Machine-learning estimates for materials that may not exist

compound & space group & case & functional & volumetric specific heat at constant volume [MJ/(m³ K)] \\
\hline
cesium erbium bromide (Cs3Er2Br9) & R-3c & evaluated at temperature T = 300 K & ML-r2SCAN+rVV10 & 1.1 \\